{"compound": "BaIrH5", "space_group": "Pna21", "method": "ML-r2SCAN", "predicted bandgap energy [eV]": 2.8}
{"compound": "RbY2AsS2", "space_group": "P-3m1", "system": "Ho_As defect, in the growth that favours it most", "method": "ML-r2SCAN+rVV10 with HSE06 band edges", "remark": "further charges may be stable", "formation energy for E_F in the middle of the band gap [eV]": 1.7}